compound; space group; theory; ħω_p [eV]
rhombohedral Sr2Ca3Mg3Zn40Au; R-3m; ML-r²SCAN; 4.19